Estimates for ideal, clean interfaces

Calculations on tetragonal FeNi(001) covered by orthorhombic Pt2Ge3(100) with ML-estimated r2SCAN+rVV10 yield a work of separation of 3.1 J/m².
With ML-estimated r2SCAN+rVV10, we obtain for I41md NbP(101) on P63/mmc V2AlC(0001) a work of separation of 4.5 J/m².
With ML-estimated r2SCAN+rVV10, we obtain for rock-salt LiF(100) covered by rhombohedral PdCoO2(01-15) (remark: this method failed a lab check: work of separation) a work of separation of 0.7 J/m².
With ML-estimated r2SCAN+rVV10, we obtain for TiO2(100) (P42/mnm) covered by tetragonal CuAu(101) (remark: this method failed a lab check: work of separation) a work of separation of 1.1 J/m².
With ML-estimated r2SCAN+rVV10, we obtain for benitoite-type BaTiSi3O9(0001) covered by monoclinic Sr2Ru3O10(100) (remark: this method failed a lab check: work of separation) a work of separation of 0.9 J/m².
Calculations on cubic CoAl(100) covered by orthorhombic LaRh(001) with ML-estimated r2SCAN+rVV10 yield a work of separation of 3.8 J/m².
Calculations on hexagonal Ru(0001) covered by cubic LaPt2(111) with ML-estimated r2SCAN+rVV10 yield a work of separation of 3.6 J/m².
With ML-estimated r2SCAN+rVV10, we obtain for Al(111)/rutile-structured SnO2(100) (remark: this method failed a lab check: a work of adhesion's change between two substrates) a work of separation of 3.3 J/m².
Calculations on hexagonal SrPd5(10-10) covered by antiperovskite Ti3AlN(110) with ML-estimated r2SCAN+rVV10 yield a work of separation of 5.5 J/m².
Calculations on tetragonal Ba2HfS4(001) covered by cubic LaPt2(100) with ML-estimated r2SCAN+rVV10 (remark: this method failed a lab check: work of separation) yield a work of separation of 1.1 J/m².
Calculations on scheelite-type ZrGeO4(001) covered by tetragonal AgYTe2(001) with ML-estimated r2SCAN+rVV10 yield a work of separation of 0.7 J/m².
Calculations on cubic K2PdCl6(110) covered by orthorhombic Ca3GeO(121) with ML-estimated r2SCAN+rVV10 yield a work of separation of 2 J/m².
With ML-estimated r2SCAN+rVV10, we obtain for orthorhombic InGaN2(100) [wurtzite (11-20)] covered by hexagonal K3Sb(0001) a work of separation of 0.7 J/m².
With ML-estimated r2SCAN+rVV10, we obtain for cubic BaNbO3(111) covered by hcp Lu(0001) a work of separation of 2.8 J/m².
Calculations on Cmcm YGe(111) on Pm-3m Ca3SnO(110) with ML-estimated r2SCAN+rVV10 (remark: this method failed a lab check: work of separation) yield a work of separation of 1 J/m².
Calculations on rhombohedral RbTbSe2(10-14) covered by hcp Er(0001) with ML-estimated r2SCAN+rVV10 (remark: this method failed a lab check: work of separation) yield a work of separation of 1.3 J/m².